Machine-learning estimates, not calculations

Formula & System & Functional & Binding energy (positive if they attract) (Ag_Si(-1) + Zr_Si(0) → Ag_Si–Zr_Si(-1)) [eV] \\
\hline
c-Si & substitutional silver on the silicon sublattice paired with zirconium substituting for silicon & ML-predicted HSE06 & 0.81 \\